## RaAlF₅ (112̄) surface (space group C2/c, no. 15), from the bulk band edges
ML-DFT-HSE06 results
valence band maximum below the vacuum level: 9.9 eV

## Al₂Zn₃O₈ (011̄) surface (space group P1̄, no. 2), from the bulk band edges
ML-r2SCAN+U results
valence band maximum below the vacuum level: 6.5 eV